Ag1 Cs2 F6 Fe1 has an ML-estimated E_g of 3.23 electron volts at room temperature.

Co2 Li2 S6 Sn1 has an ML-estimated E_g of 1.73 electron volts at room temperature.